Neural-network predictions for materials that may not exist (not first-principles results).

ML-r2SCAN + spin-orbit coupling run on AlH₅Sr (Pnma, #62) finished: spin-orbit-induced spin splitting in the conduction band = 0.0 meV
ML-r2SCAN + spin-orbit coupling run on KO₂RbSr (I4mm, #107) finished: spin-orbit-induced spin splitting in the conduction band = 0.0 meV
ML-r2SCAN + spin-orbit coupling run on CaPd3O6 (Cmmm) finished: spin-orbit-induced spin splitting in the conduction band = 0.0 meV
ML-r2SCAN + spin-orbit coupling run on CoNa₅O₂Se (P4/mmm, #123) finished: spin-orbit-induced spin splitting in the conduction band = 0.0 meV